Ba₄N₁₀SrTi₂ (Cmce, #64) | ML-r²SCAN+U | vib. free energy (100 K): 60.0 meV atom⁻¹
F₄K₂Ni (I4/mmm, #139) | ML-r²SCAN+U | vib. free energy (100 K): 37.9 meV atom⁻¹
N₈Na₆Sc (Fm3̄m, #225) | ML-DFT (r2SCAN) | vib. free energy (100 K): 63.4 meV atom⁻¹
C₂Fe₂La (Fddd, #70) | ML-DFT (r2SCAN) | vib. free energy (100 K): 60.6 meV atom⁻¹
GeMgNiO₄ (Pnma, #62) | ML-r²SCAN+U | vib. free energy (100 K): 72.5 meV atom⁻¹
Cu2AsAlO4 (P-3m1) | ML-r²SCAN+U | vib. free energy (100 K): 66.0 meV atom⁻¹
AuO₆Sc₃ (P1̄, #2) | ML-DFT (r2SCAN) | vib. free energy (100 K): 66.6 meV atom⁻¹
AlCrNO (Pmc2₁, #26) | ML-DFT (r2SCAN) | vib. free energy (100 K): 78.7 meV atom⁻¹
Mn₂Te₃ (P6₃/mcm, #193) | ML-DFT (r2SCAN) | vib. free energy (100 K): 12.7 meV atom⁻¹
HLuO₅ScV (C2/c, #15) | ML-r²SCAN+U | vib. free energy (100 K): 90.4 meV atom⁻¹
AlLu₃NiS₇ (P6₃, #173) | ML-DFT (r2SCAN) | vib. free energy (100 K): 35.8 meV atom⁻¹
Ni₂O₈P₂Zn (P2₁/c, #14) | ML-r²SCAN+U | vib. free energy (100 K): 86.1 meV atom⁻¹
FeMn₃O₈ (P6₃mc, #186) | ML-r²SCAN+U | vib. free energy (100 K): 78.6 meV atom⁻¹
CuF₆Sr₂ (Cmce, #64) | ML-DFT (r2SCAN) | vib. free energy (100 K): 41.0 meV atom⁻¹
AuSe₃Si₃ (P6₃/m, #176) | ML-DFT (r2SCAN) | vib. free energy (100 K): 32.0 meV atom⁻¹
CuNi₂O₁₂V₃ (P1̄, #2) | ML-r²SCAN+U | vib. free energy (100 K): 73.2 meV atom⁻¹